Throughout this document, values are a machine-learned model's estimates of what the named functional would produce, not calculations or measurements. Some random noise has been added.

In this work, the binding energy (drop in energy from two distant neutral defects to one neutral pair) for one F atom in an interstitial position captured by the Al monovacancy in LaAlO3 at the surrogate HSE06 level is 1.53 eV.
Modelling a defect pair in HfO2 (Pca21) with the Na-on-Hf substitution next to substitutional Sc on the Hf site (remark: all defects neutral) with surrogate HSE06, one finds that the pairwise binding energy is -0.5 eV.
According to surrogate HSE06, the pair dissociation energy (energy needed to split the neutral pair into isolated neutral defects) for the 1NN complex of one Fe atom in an interstitial position with Al at a site normally held by W in bulk 2H-WS2 equals about 1.62 eV.
For a single Cl atom replacing As as a nearest neighbour of a single P atom replacing Al in zinc-blende AlAs (remark: all defects neutral), the surrogate HSE06 defect-defect binding energy is 1.6 eV.
The binding energy (separated minus paired, all defects neutral) for the 1NN complex of the Cu interstitial with an interstitial Hf atom in β-Ga2O3, according to surrogate HSE06, is -1.2 eV.
Result for Ru on the Zn sublattice and the O_i defect side by side in ZnS (F-43m), surrogate HSE06 level, binding energy (cost of moving the two defects far apart, all species neutral): 2.76 eV.
The entry for a defect pair in monolayer MoS2 with one C atom adsorbed on the sheet next to one Ag atom adsorbed on the sheet records the surrogate HSE06 neutral-state binding energy as 2.1 eV.
With surrogate HSE06, the binding energy (separated minus paired, all defects neutral) for a complex of an extra Li atom between lattice sites and the Na_i defect at nearest-neighbour separation in θ-Al2O3 is 1.45 eV.
